Estimates from a network trained on simulations for materials that may not exist (not first-principles results).

According to ML-r2SCAN with HSE06 band edges, Si on N's site in SrBe2N2 (I4/mcm) (remark: further charges may be stable) has a transition level above valence band (0/-1) of 2.39 eV.
According to ML-DFT-r2SCAN, the (110) face of magnesium silicon arsenide (I$\bar{4}$2d, no. 122) has an ionization potential of 5.51 eV.
At the ML-DFT-r2SCAN level, Zr$_{67}$Ni$_{33}$ metallic glass (remark: a learned potential made the glass) shows a density of 7.12 g/cm³.
According to ML-DFT-r2SCAN, the (001) face of platinum aluminum oxide PtAlO$_{4}$ (P$\bar{1}$, no. 2) has a work function of 7.06 eV.
At the ML-DFT-PBEsol level, the (100) face of Co$_{8}$Pt intermetallic (I4/mmm, no. 139) shows a surface energy of 2.68 J/m².
According to ML-DFT-HSE06, the calcium magnesium arsenide Ca$_{2}$MgAs$_{2}$ (Ibam, no. 72) has an estimated band gap of 1.76 eV.
According to ML-DFT-HSE06, the (101) face of barium scandium oxide Ba$_{3}$Sc$_{2}$O$_{6}$ (I4/mmm, no. 139) (from the bulk band edges) has an ionization potential of 4.80 eV.
According to ML-r2SCAN+rVV10, Fm$\bar{3}$m La(110) covered by Fdd2 Y$_{3}$Ge$_{5}$(010) (remark: this method failed a lab check) has a work of separation of 2.34 J/m².
According to ML-r2SCAN+rVV10, amorphous 52.9SiO$_{2}$·32.2ZnO·14.9La$_{2}$O$_{3}$ (remark: a learned potential made the glass) has a formation energy of -2.92 eV/atom.
At the ML model of a dielectric-dependent hybrid + spin-orbit coupling level, LaGaO3/NaNbO3 on LaScO3(001) (remark: this method failed a lab check) shows an electron barrier from the first layer into the second of -2.07 eV.
At the ML-DFT-r2SCAN level, amorphous 60.1SiO$_{2}$·24.5Al$_{2}$O$_{3}$·10.5La$_{2}$O$_{3}$·4.9Y$_{2}$O$_{3}$ (remark: a learned potential made the glass) shows an estimated gap with tail states of 4.38 eV.
At the ML-r2SCAN+rVV10 level, amorphous Si20Ge23Te26S31 (remark: a learned potential made the glass) shows a formation energy of -0.22 eV/atom.